compound, symmetry, case, functional, remark, result
amorphous Si53Zr32P10Al5 oxide, -, -, ML-r²SCAN, a learned potential made the glass, static relative permittivity 7.42
NbAs(001)/hexagonal Si3N4(10-10), -, -, ML-r2SCAN+rVV10, this method failed a lab check, W_sep 3.40 J/m2
Ca2Rh3ZnAg4, #139, -, ML-r²SCAN, -, Drude plasma energy ħΩ_p 3.58 eV
(213) Rb4Ni3F10 surface, #139, from the bulk band edges, ML-r2SCAN+U, -, E_vac − E_VBM 6.42 eV
AlPO4(0001) on a ScAlO3(110) substrate, -, -, ML-r2SCAN+rVV10 with HSE06 band edges, -, ΔEv (AlPO4 relative to ScAlO3) -1.11 eV
Cr4GaHf, #65, -, ML-HSE06, -, estimated bandgap 0.00 eV
(10-11) SrN2Ge2 surface, #164, -, ML-r²SCAN, -, meta-GGA (r2SCAN) adsorption energy for *F -1.38 eV
elemental chromium, #229, dilute Zn solute, ML-r²SCAN, -, E_sol relative to the pure solute element 0.48 eV
(001) Li2HgSnTe4 surface, #121, -, ML-RPBE, -, Ead of N using RPBE 1.93 eV
BaCuNbS4, #82, -, ML-r2SCAN+rVV10, without LO-TO splitting, maximum zone-center phonon frequency (no LO-TO splitting) 441 cm⁻¹
Hf3Ti2Ni2, #15, -, ML-r²SCAN, -, G 39.9 GPa
lithium orthogermanate, #63, substitutional Fe impurity at the Li site, ML-r2SCAN with HSE06 band edges, further charges may be stable, E(+/0) - E_VBM 4.80 eV
Ac2CuSbSe5, #62, "Sb vacancy hopping, ion charge: 3, path: the easiest", ML-HSE06 on a learned potential's paths, -, migration barrier 1.19 eV
Tc(0001)/Y3GaO6(110), -, -, ML-r2SCAN+rVV10 with HSE06 band edges, this method failed a lab check, Schottky barrier to the conduction band 1.88 eV
Sr3PdN4F6, I-42m, "(102) surface, from the bulk band edges", ML-HSE06, -, E_vac − E_VBM 5.76 eV
"P-421m BaS3(101) on I-42d CuBS2(103), fit 4", -, -, ML-r2SCAN+rVV10 with HSE06 band edges, -, ΔEv (BaS3 relative to CuBS2) -0.12 eV